Q: What does ML-DD-r2SCANH with spin-orbit coupling give for orthorhombic BaTi2O5 (barium dititanate) (space group #64)?
A: The excess of the smallest direct bandgap over the fundamental bandgap at the DD-r2SCANH level is 0.088 eV.